- non-crystalline 47.6ZrO2·22Sc2O3·30.5SiO2: ML-r2SCAN with HSE06's shift (remark: a learned potential made the glass; this method failed a lab check) estimated band gap energy by the Tauc method 5.43 eV
- Al4 Au4 Ba6 Si1 V3 (space group P4mm): ML-r2SCAN meta-GGA electrical resistivity at 300 K 121 micro-ohm cm
- non-crystalline Te10S90: ML-r2SCAN+rVV10 (remark: a learned potential made the glass) volumetric mass density 2.46 g/cc
- non-crystalline Si35Te56Se9: ML-r2SCAN+rVV10 (remark: a learned potential made the glass) formation energy -0.03 eV atom⁻¹